Compound & Symmetry & Case & Method & Ionization potential [eV] \\
\hline
K2ZnGeO4 & C2221 & (110) surface & ML-r²SCAN & 4.5 \\
TlNbO₄ & P622, no. 177 & (101̄1)-oriented surface & ML-r²SCAN & 7.2 \\
Sb₂OF₈ & C2/c, no. 15 & (001)-oriented surface & ML-r²SCAN+rVV10 & 10.3 \\
At2CoScO6 & P-1 & (110) surface & ML-r²SCAN & 5.0 \\